Rough figures, taken from calculations and perturbed at random.

For the valence band discontinuity ΔE$_v$ (positive if higher in the first layer) of K0.5Na0.5TaO3/Sr0.5Pb0.5Hf0.5Ti0.5O3 on SrTiO3(001), approximate dielectric-dependent hybrid with spin–orbit coupling yields about -1.31 eV.
The pairing energy for neutral pair from neutral constituents (energy cost of separating the pair) that approximate HSE06 hybrid DFT assigns to the ($\mathrm{Si_{Y}}$ + $\mathrm{Si_{Y}}$) complex in cubic Y$_2$O$_3$ (remark: the host may rearrange around Si_Y–Si_Y(0)) is 2.2 eV.
For the dopant energy at the interface relative to that in bulk Si$_{0.75}$Ge$_{0.25}$ of the Si$_{0.75}$Ge$_{0.25}$/Si(110) interface containing H interstitials (2D concentration of 0.6×10¹⁴ atoms per cm²) (remark: the alloy is an ordered stand-in), approximate r2SCAN meta-GGA yields 0.0 eV.
This section concerns the Al$_x$Ga$_{1-x}$N (x = 0.5625)–GaN heterointerface on a (0001) AlN substrate, whose conduction band discontinuity ΔE$_c$ (positive if higher in the second layer) in approximate HSE06 with spin–orbit coupling is -0.44 eV.
The entry for the InAs/GaSb(001) heterojunction with an interfacial Sc_Ga defect (2D concentration of 1.33×10¹⁴ atoms per cm²) records the approximate r2SCAN meta-GGA change in the band discontinuities ΔE$_v$ and ΔE$_c$ (InAs minus GaSb) as about -0.06 eV.
Going by approximate HSE06 hybrid DFT, the trap level E$_t$ − E$_v$ (-/2-) for P on Se's site next to P on Se's site in 2H-WSe2 (P63/mmc) (remark: P_Se–P_Se(-1) has its parts in two layers; P_Se–P_Se(-2) has its parts in two layers) should be about 0.61 eV.
If approximate HSE06 hybrid DFT is used for $\mathrm{V_{O}}$-mediated $\mathrm{N_{O}}$ diffusion in anatase TiO$_2$ (q = +1) (remark: The lowest form's or the saddle's largest moves, in the smaller cell and then in HSE06, add up to over 0.8 Å, so HSE06's value is less sure), the resulting highest solute-jump saddle-point energy E$_{sp}$ is 0.59 eV.
